Rough figures, taken from calculations and perturbed at random

approximate hybrid DFT (HSE06) gives a complex of a boron substitutional on carbon and a vanadium substitutional on silicon in 4H-carborundum (remark: at or just beyond a band edge in HSE06) a donor level (+/0) above Ev of -0.1 eV. approximate hybrid DFT (HSE06) predicts that a complex of a substitutional nitrogen atom and oxygen in an interstitial position (N(Ge)–O(i)) in germanium (Ge) has an E_bind for (N(Ge)-O(i)) (q = -1) from N(Ge) (q = -1) + O(i) (q = 0) (positive if bound) of 0.76 eV. approximate hybrid DFT (HSE06) predicts that a complex of a cadmium substitutional on indium and a silicon substitutional on indium (CdIn–SiIn) in indium monophosphide (InP) has an E_bind for neutral pair from neutral constituents (positive if bound) of 2.23 eV. approximate DFT (r2SCAN) gives interstitial lanthanum (La(i)) diffusion in ordered crystalline indium gallium zinc oxide in P2/m (charge state +3) (remark: In r2SCAN another form that isn't compact lies up to 0.5 eV below the one that the barrier counts from) a migration barrier height along [0 1 0] of 1.95 eV. approximate hybrid DFT (HSE06) gives Al on La's site next to N on O's site in hexagonal La2O3 in P-3m1 (remark: Al_La–N_O(+5) may not be converged; the host may rearrange around N_O(+5); N_O(+5) may not be converged) an E_bind for (Al(La)-N(O)) (q = +5) from Al(La) (q = 0) + N(O) (q = +5) (positive if bound) of 1.5 eV. approximate hybrid DFT (HSE06) gives Ga on Al's site next to Mg on Al's site in α-Al2O3 in R-3c (remark: some electrons of Ga_Al–Mg_Al(-3) may be the host's own; some electrons of Ga_Al(-2) may be the host's own) an E_bind for (Ga(Al)-Mg(Al)) (q = -3) from Ga(Al) (q = -2) + Mg(Al) (q = -1) (positive if bound) of -0.44 eV. approximate hybrid DFT (HSE06) predicts that a complex of a carbon substitutional on oxygen and a silicon substitutional on indium (CO–SiIn) in bixbyite diindium trioxide (remark: C_O–Si_In(+3) has rearranged away from the named sites) has an E_bind for (C(O)-Si(In)) (q = +3) from C(O) (q = +2) + Si(In) (q = +1) (positive if bound) of 1.56 eV. approximate DFT (r2SCAN) gives interstitial tin (Sn(i)) diffusion in monoclinic hafnium(IV) oxide in P21/c (charge state 0) a migration barrier height along [1 0 1] of 1.77 eV. approximate DFT (r2SCAN) gives interstitial boron (B(i)) diffusion in gold (Au) a migration barrier in all three dimensions of 0.51 eV. approximate hybrid DFT (HSE06) gives a complex of a lithium substitutional on aluminum and a titanium substitutional on aluminum (LiAl–TiAl) in aluminium nitride (AlN) an E_bind for neutral pair from neutral constituents (positive if bound) of 3 eV. approximate hybrid DFT (HSE06) predicts that a complex of an antimony substitutional on germanium and a vacancy on the germanium sublattice (SbGe–VGe) in rutile germanium(IV) oxide (remark: the host may rearrange around Sb_Ge–v_Ge(0)) has a transition level (0/2-) above Ev of 1.35 eV. approximate DFT (r2SCAN) predicts that interstitial carbon (C(i)) diffusion in aluminium arsenide (AlAs) (charge state -2) has a migration barrier in all three dimensions of 0.98 eV. approximate hybrid DFT (HSE06) gives N on Se's site next to interstitial H in zinc-blende ZnSe in F-43m an E_bind for EF = Ev + Eg/2 (positive if bound) of 2.12 eV. approximate hybrid DFT (HSE06) gives C on O's site next to N on O's site in monoclinic ZrO2 in P21/c (remark: a level of C_O–N_O may be missing) an E_bind for neutral pair from neutral constituents (positive if bound) of 2.78 eV. approximate hybrid DFT (HSE06) gives interstitial boron (B(i)) diffusion in bulk 2H-tungsten(IV) selenide in P63/mmc (charge state +1) a ΔEm for migration in the (0 0 1) plane of 1.13 eV. approximate hybrid DFT (HSE06) predicts that a complex of a fluorine substitutional on oxygen and a germanium substitutional on silicon (FO–GeSi) in alpha-quartz silicon(IV) oxide has an acceptor level (0/-) above Ev of 4.44 eV.